A machine-learned model estimated all of the following values to approximate the stated functional; they are not calculations or measurements. Some random noise has been added.

The entry for a single Pd interstitial and substitutional Br on the O site in adjacent positions in the polar orthorhombic HfO2 lattice records the ML-predicted HSE06 binding energy (separated minus paired, all defects neutral) as 0.4 eV.
ML-predicted HSE06 puts the neutral binding energy (referenced to the two isolated neutral defects, positive if pairing is favoured) for an extra B atom between lattice sites as a nearest neighbour of La on the Si sublattice in Si at about 3.2 eV.
Note that the ML-predicted HSE06 trap binding energy (last interstitial only, all species neutral, positive if trapped) for the S interstitial added to a vacancy with four Zn on neighbouring lattice sites in Si is 4.9 eV.
The value we adopt for the ML-predicted HSE06 incremental binding energy (separate cluster and interstitial minus the combined complex, all neutral) of interstitial vanadium held at a vacancy decorated with one As on adjacent substitutional sites in germanium is 3.19 eV.
What does ML-predicted r2SCAN+rVV10 give for the work of separation of Co(0001) in contact with MoSi2(001) (molybdenum disilicide structure) across an interface containing N impurities at 1.3e15 cm⁻² (remark: this method has passed no lab check, and failed one on pairs that react)? 2.15 J/m2.
The ML-predicted HSE06 number for the neutral binding energy (referenced to the two isolated neutral defects, positive if pairing is favoured) of the nearest-neighbour configuration of the La-on-Si substitution and one Li atom in place of a host Si atom in SiGe, ordered as zinc blende (the real alloy is random) is 1.4 eV.
System: the Bi(0001)/Ti-ended TiB2(0001) (aluminium diboride structure) interface after the addition of 2.29 ML of C (remark: not checked against measurements); functional: ML-predicted r2SCAN; relaxed separation energy per unit area: 0.5 J/m2.
Note on N at an interstitial site immediately neighbouring one Sc atom in place of a host Ge atom in SiGe (F-43m): neutral-state binding energy with ML-predicted HSE06 is 3.0 eV.
ML-predicted HSE06 puts the pair binding energy (neutral charge states, negative if unbound) for P on the Ga sublattice paired with an extra Fe atom between lattice sites at nearest-neighbour distance in β-Ga2O3 at 0.61 eV.
With exchange and correlation described by ML-predicted r2SCAN, the minimum segregation energy (interface minus semiconductor interior, at the most favourable site) for the Bi-on-Si substitution sitting between the CuAl film and the Si(110) surface (remark: an idealized interface) is -1.3 eV.
Applied to the Ga_Al substitutional defect in the first coordination shell of interstitial Au in zinc-blende AlAs, ML-predicted HSE06 gives the binding energy (energy released when two neutral defects form a neutral pair) as about 0.3 eV.
In ML-predicted HSE06, the pair binding energy associated with substitutional Cu on the Ga site and the W_In substitutional defect side by side in InGaAs2 (P-4m2) (remark: all defects neutral) is 0.5 eV.
In the ML-predicted r2SCAN description of Ge on the Si sublattice at the plane of contact between Zn and Si(110) (remark: an idealized interface), the interface segregation energy is -0.2 eV.
For a system consisting of the C-on-Ge substitution where PdGe meets Ge(111) (remark: an idealized interface), the ML-predicted r2SCAN dopant segregation energy (best interface site relative to the semiconductor interior, negative if the interface is preferred) is -0.4 eV.
In the ML-predicted HSE06 description of Zn on the Sr sublattice adjacent to the Sr vacancy in SrTiO3 (I4/mcm), the binding energy (drop in energy from two distant neutral defects to one neutral pair) is about 0.43 eV.
